Estimates from a network trained on simulations for known or invented materials (not simulated directly)

formula & symmetry & system & functional & remark & result \\
\hline
a-La$_{0.6}$B$_{0.4}$O$_{1.29}$N$_{0.14}$/GaN interface & - & - & ML-r2SCAN with hybrid band edges & a learned potential made the glass; this method failed a lab check & ΔE$_c$ (La$_{0.6}$B$_{0.4}$O$_{1.29}$N$_{0.14}$ minus GaN) 2.15 eV \\
amorphous As4S78Te18 & - & - & ML-r2SCAN+rVV10 & a learned potential made the glass & modulus of elasticity in tension 12.2 GPa \\
monoclinic Be$_3$Ge$_2$P$_2$S$_{10}$ & P2/m, monoclinic & neutral Be vacancy defect (VBe), Be-rich chemical potentials & ML-r²SCAN & - & ΔE$_f$ 3.60 eV \\
triclinic Ca$_4$Ga$_2$PaNbO$_{12}$ & P$\bar{1}$, triclinic & - & ML-r²SCAN & - & estimated band-gap energy 3.61 eV \\
film of TiSi on diamond(110) & - & - & ML-r²SCAN & - & interface energy per unit area 3.41 J/m^2 \\
Ir alloyed with Te (T = 400 K) & - & - & ML-r²SCAN & - & ΔG$_{seg}$ (bulk → GB) -1.37 eV \\
monoclinic Am(CN$_2$)I & P2$_1$/m, monoclinic & - & ML-r²SCAN & - & effective mass of a hole (m*$_h$) 4.2 m0 \\
melt-quenched amorphous Se$_{25}$Te$_{33}$Ti$_{42}$ & - & - & ML-r2SCAN+rVV10 & a learned potential made the glass & volumetric mass density 5.03 g/cm³ \\
(100) pyrite-type ZnS$_2$ surface & - & from the bulk band edges & ML-HSE06 & - & valence band maximum below the vacuum level 5.63 eV \\
iodine in hexagonal close-packed cobalt at 550 K & - & - & ML-r²SCAN & - & ΔG$_{seg}$ (bulk → GB) -1.16 eV \\
cubic La$_4$AlS$_3$ (lanthanum aluminum sulfide) & Pm$\bar{3}$m, cubic & (111) facet & ML-PBEsol & - & surface energy 0.95 J/m^2 \\
monoclinic Rb$_3$HgO(PO$_4$) & Cm, monoclinic & - & ML-r²SCAN & without LO-TO splitting & highest optical phonon frequency at Γ 1071 cm⁻¹ \\